# Machine-learning estimates for real and hypothetical materials (not first-principles results)

Within ML-r2SCAN+U, CsCoMo₂O₈ (C2/m) (at 300 K) is found to have a lattice contribution to thermal conductivity in the isotopically pure limit of 1.59 W m⁻¹ K⁻¹.